# Neural-network predictions (not calculations)

compound, space group, system, theory, remark, result
Zr3Nb13, Pm-3m, -, ML-DFT-r2SCAN, -, electron-phonon resistivity at 300 K 45.9 uOhm cm
Ca-terminated orthorhombic perovskite-structured CaTiO3(010) with a Pb(111) overlayer, -, -, ML-r2SCAN+rVV10 with HSE06 band edges, -, Schottky barrier height for electrons 1.22 eV
orthorhombic LiAgZn14(001), Amm2, -, ML-DFT-r2SCAN, -, WF 4.07 eV
tetragonal silver thiogallate, I-42d, "Cd-on-Ag substitution (CdAg), in the growth environment that most promotes this defect", ML-r2SCAN with HSE06 band edges, further charges may be stable, defect formation energy with E_F halfway between the VBM and CBM 0.27 eV
CuTa on amorphous ZrO2, -, -, ML-DFT-r2SCAN, a learned potential made the glass; this method failed a lab check, metal gate effective work function 3.98 eV
Ga0.8125In0.1875Sb/AlSb0.75As0.25 heterojunction (substrate: InP(001)), -, -, ML-HSE06 + spin-orbit coupling, this method failed a lab check, conduction band lineup (AlAs0.25Sb0.75 measured from In0.1875Ga0.8125Sb) 0.09 eV
tetragonal Yb2Ti2ZnAsSe10, I4/mmm, -, ML-r2SCAN+rVV10, -, formation energy -1.12 eV atom⁻¹
bilayer HfSe, -, -, ML-r2SCAN+rVV10, this method failed a lab check, work of adhesion (W_ad) 0.518 J/m²
MgMnScO4, P31m, -, ML-r2SCAN+U, -, shear modulus 64 GPa
66.3SnO2–18.3In2O3–15.4HfO2 glass (mol%), -, -, ML-r2SCAN+rVV10, a learned potential made the glass, mass density 7.06 g/cc
cubic BaMg4Te5, P213, -, ML-r2SCAN+rVV10, -, average electron effective mass 0.55 m0
Ca4GaSb, Pnma, -, ML-DFT-r2SCAN, without LO-TO splitting, highest-frequency Γ mode without LO–TO splitting 227 cm⁻¹
GdSi2 deposited on 3C-SiC(110), -, -, ML-DFT-r2SCAN, -, interfacial energy 1.83 J/m²
YB2(11-20)/AlInP2(100) [zincblende (110)] interface, -, -, ML-r2SCAN+rVV10 with HSE06 band edges, this method failed a lab check, Schottky barrier height for electrons 0.94 eV
33.3Bi2O3–50.7ZrO2–16GeO2 glass (mol%), -, -, ML-r2SCAN+rVV10, a learned potential made the glass, mass density 6.97 g/cc
orthorhombic Mg3MnO4(201), Cmmm, -, ML-r2SCAN+U, -, E_vac − E_VBM 3.83 eV